A fitted model's guesses (not first-principles results)

We ran ML-r2SCAN+U on triclinic Ba4VCrMoO10 (P-1) (T = 300 K) and found that its isotopically pure lattice thermal conductivity is 4.1 W/(m K).
We ran ML-HSE06 hybrid DFT on monoclinic magnesium chromium vanadium oxide Mg14CrVO16 (P2_1/c) and found that its estimated band gap is 2.59 eV.